Compound; Method; Remark; Density [g cm⁻³]
Cu-Y-Si-Fe metallic glass (28 at.% Y, 19 at.% Si and 10 at.% Fe, balance Cu); ML-r2SCAN meta-GGA; a learned potential made the glass; 6.07
amorphous aluminum zinc oxide (Al0.59Zn0.41O1.295); ML-r2SCAN+rVV10; a learned potential made the glass; 3.94
amorphous hafnium aluminum zirconium oxide (Hf0.48Al0.45Zr0.07O1.775); ML-r2SCAN+rVV10; a learned potential made the glass; 6.87
amorphous Y95W5 oxide; ML-r2SCAN+rVV10; a learned potential made the glass; 5.29